Estimated by a model fitted to DFT

Formula, Method, Remark, W_sep [J/m²]
LiRhO₂(101̄4) (R3̄m) with a PdCoO₂(011̄2) (R3̄m) overlayer, surrogate r2SCAN+rVV10, this method failed a lab check: work of separation, 2.2
FeSe₂(101) (Pnnm) with a Mo₃B₂(201) (P4/mbm) overlayer, surrogate r2SCAN+rVV10, this method failed a lab check: work of separation, 2.1
ThTe(110) (Pm3̄m) with a SrHg(100) (Pm3̄m) overlayer, surrogate r2SCAN+rVV10, -, 1.3
ZnAl₂O₄(001) (spinel type) covered by Ca(111), surrogate r2SCAN+rVV10, this method failed a lab check: a work of adhesion's change between two substrates, 1.6
La₂O₃(011̄1) (P3̄m1) with a ZrTe₅(010) (Cmcm) overlayer, surrogate r2SCAN+rVV10, this method failed a lab check: work of separation, 0.4
Pnma PbBr2(100) on Cmcm InI(010), surrogate r2SCAN+rVV10, -, 0.2
GaN(112̄0) (wurtzite type) covered by Nb(110), surrogate r2SCAN+rVV10, this method failed its lab check, 3
AgBr(110) (Fm3̄m) with a Ni₂B(101) (I4/mcm) overlayer, surrogate r2SCAN+rVV10, this method failed a lab check: work of separation, 1.5
KAuO₂(010) (Pmmm) with a BaNb₄O₆(001) (P4/mmm) overlayer, surrogate r2SCAN+rVV10, this method failed a lab check: work of separation, 0.6
KF(100) (Fm3̄m) with an Ir₃Si₄(100) (Pnma) overlayer, surrogate r2SCAN+rVV10, this method failed a lab check: work of separation, 0.6
Co₂MnAl(111) (Fm3̄m) with a FePt(001) (P4/mmm) overlayer, surrogate r2SCAN+rVV10, -, 5.4
Ag₂BaSnSe₄(010) (I222) with a Ni₃Sn₄(201̄) (C2/m) overlayer, surrogate r2SCAN+rVV10, this method failed a lab check: work of separation, 0.9
Pnnm PtGe2(010) on Pnma PdGe(111), surrogate r2SCAN+rVV10, -, 2.1
BiS₂(101̄) (C2/m) with a NiSb(101̄1) (P6₃/mmc) overlayer, surrogate r2SCAN+rVV10, this method failed a lab check: work of separation, 1.6
TaN-terminated TaN(101̄1) (tungsten carbide structure) covered by Ba(110), surrogate r2SCAN+rVV10, "this method has passed no lab check, and failed one on pairs that react", 2.1
Ga₂O₃(0001) (R3̄c) with a Rb₂Se(111) (Fm3̄m) overlayer, surrogate r2SCAN+rVV10, -, 0.8
BaZnOS(010) (Cmcm) with a TaON(111) (P2₁/c) overlayer, surrogate r2SCAN+rVV10, -, 1
Cmcm ZrSi2(021) on P63/mmc C(0001), surrogate r2SCAN+rVV10, -, 0.4
HfW₂(111) (Fd3̄m) with a Ti₂GaN(0001) (P6₃/mmc) overlayer, surrogate r2SCAN+rVV10, -, 6
Im-3m Ta(100) on I4/m Ti4O5(101), surrogate r2SCAN+rVV10, -, 3.7
ZrW₂(111) (Fd3̄m) with a Ni₃S₂(101̄1) (R32) overlayer, surrogate r2SCAN+rVV10, -, 3.8
Pm-3m RuAl(110) on Pm-3m CsBr(110), surrogate r2SCAN+rVV10, this method failed a lab check: work of separation, 0.6
CdO(100) (Fm3̄m) with a TiSi₂(111) (Fddd) overlayer, surrogate r2SCAN+rVV10, this method failed a lab check: work of separation, 1.6
ThCu₂P₂(0001) (P3̄m1) with a Cu(100) (Fm3̄m) overlayer, surrogate r2SCAN+rVV10, this method failed a lab check: work of separation, 2